AgBiSCl2 (space group Cmcm, orthorhombic) by ML-r²SCAN → hole mass (along c) 0.7 m_e